Y-Ru-Al compound Y₃Ru₄Al (space group Pmmm, no. 47) / ML-r²SCAN / interband ε2 (0.75 eV): 47.1
calcium cerium sulfide Ca₃Ce₅S₈ (space group R-3m, no. 166) / ML-r²SCAN / interband ε2 (0.75 eV): 17.1
Ca₈La₃Ni₂Sn₂Rh₂ (space group F-43m, no. 216) / ML-r²SCAN / interband ε2 (0.75 eV): 32.6
Cd₄MgSb₃O₁₂ (space group P4₂/mnm, no. 136) / ML-r²SCAN / interband ε2 (0.75 eV): 0.488
titanium zirconium carbide Ti₂ZrC₃ (space group P-3m1, no. 164) / ML-r²SCAN / interband ε2 (0.75 eV): 33.1
RuRhSi2 (space group Fm-3m) / ML-r²SCAN / interband ε2 (0.75 eV): 19.0
Ta₃Al₃₀Si₂Ni₃Ge (space group Ibam, no. 72) / ML-r²SCAN / interband ε2 (0.75 eV): 74
niobium palladium boride Nb₂Pd₃B₂ (space group Cmmm, no. 65) / ML-r²SCAN / interband ε2 (0.75 eV): 48.1
La2Cu2Si (space group C2/m) / ML-r²SCAN / interband ε2 (0.75 eV): 43.8
hafnium nitride Hf₄N (space group Cmce, no. 64) / ML-r²SCAN / interband ε2 (0.75 eV): 36.7
magnesium molybdenum aluminum carbide MgMo₄AlC₂ (space group P-6m2, no. 187) / ML-r²SCAN / interband ε2 (0.75 eV): 36.6
Ca-Cu-Rh-Au compound CaCu₄Rh₂Au₂ (space group P4₂/mmc, no. 131) / ML-r²SCAN / interband ε2 (0.75 eV): 46.5
zinc lanthanum aluminum silicide Zn₂LaAl₂Si₂ (space group Immm, no. 71) / ML-r²SCAN / interband ε2 (0.75 eV): 48.4
CaAu2Bi4 (space group C2/m) / ML-r2SCAN+rVV10 / interband ε2 (0.75 eV): 61
Ca-Cu-Zn-Al compound Ca₂Cu₃ZnAl₄ (space group P4/mbm, no. 127) / ML-r²SCAN / interband ε2 (0.75 eV): 41.1
La-Cu-Sc compound La₃CuSc₃ (space group Pcca, no. 54) / ML-r²SCAN / interband ε2 (0.75 eV): 59